Task: estimate the ML-r2SCAN+rVV10 result for the WSi2 (110)–1L BiOI interface.
Answer: unrelaxed W_sep 0.60 J/m²

Q: What does ML-r2SCAN+rVV10 give for the Ag (111)–1L GaSe interface?
A: The unrelaxed W_sep is 0.50 J/m².

Q: What does ML-r2SCAN+rVV10 give for the Y (10-10)–1L TiS3 interface?
A: The unrelaxed W_sep is 6.31 J/m².

Task: estimate the ML-r2SCAN+rVV10 result for the ZrSiSe–1L HfS2 interface.
Answer: unrelaxed W_sep 0.25 J/m²

Q: What does ML-r2SCAN+rVV10 give for the Ni (100)–1L InSe interface?
A: The unrelaxed W_sep is 1.88 J/m².

Q: What does ML-r2SCAN+rVV10 give for the Ag (111)–1L WSi2N4 interface?
A: The unrelaxed W_sep is 0.45 J/m².

Q: What does ML-r2SCAN+rVV10 give for monolayer MoSe2 on TaS2?
A: The unrelaxed W_sep is 0.35 J/m².

Task: estimate the ML-r2SCAN+rVV10 result for monolayer PtS2 on Ru(0001).
Answer: unrelaxed W_sep 2.04 J/m²

Q: What does ML-r2SCAN+rVV10 give for the Sb (01-12)–1L ZrSe2 interface?
A: The unrelaxed W_sep is 0.36 J/m².

Task: estimate the ML-r2SCAN+rVV10 result for the Al (110)–1L phosphorene interface.
Answer: unrelaxed W_sep 0.93 J/m²

Task: estimate the ML-r2SCAN+rVV10 result for the Pd (111)–1L phosphorene interface.
Answer: unrelaxed W_sep 2.81 J/m²

Q: What does ML-r2SCAN+rVV10 give for the VN (100)–1L GeS interface?
A: The unrelaxed W_sep is 0.80 J/m².

Q: What does ML-r2SCAN+rVV10 give for the TaC (100)–1L PtSe2 interface?
A: The unrelaxed W_sep is 1.10 J/m².

Task: estimate the ML-r2SCAN+rVV10 result for the VN (100)–1L PtSe2 interface.
Answer: unrelaxed W_sep 0.81 J/m²

Q: What does ML-r2SCAN+rVV10 give for monolayer BiOI on Ca2N?
A: The unrelaxed W_sep is 1.36 J/m².

Q: What does ML-r2SCAN+rVV10 give for the Pb (111)–1L PbI2 interface?
A: The unrelaxed W_sep is 0.25 J/m².